Provenance: each value below was estimated by a machine-learned model emulating the named method, and none was calculated or measured. Some random noise has been added.

According to ML-HSE06, the interstitial trapping energy for an interstitial Sc atom added to the Bi2V complex in Si (remark: all defects neutral) equals about 2.5 eV.
We report the ML-HSE06 neutral binding energy (referenced to the two isolated neutral defects, positive if pairing is favoured) for the 1NN complex of the V_Si defect with substitutional Sn on the Si site in SiGe, ordered as zinc blende (the real alloy is random) as 0.6 eV.
With the ML-HSE06 functional, the incremental interstitial binding energy for the vacancy-centred C4V cluster in germanium after capturing an interstitial Ti atom (remark: all defects neutral) works out to 5.5 eV.
ML-HSE06 neutral-pair binding energy (positive when the pair is more stable than its separate neutral parts) for the nearest-neighbour configuration of an extra vanadium atom between lattice sites and substitutional Mo in Ge: 2.5 eV.
We consider Ga substituting for Ge adjacent to Ag at a site normally held by Ge in germanium, for which the ML-HSE06 defect-pair binding energy (all species neutral, positive for attraction) is 0.73 eV.
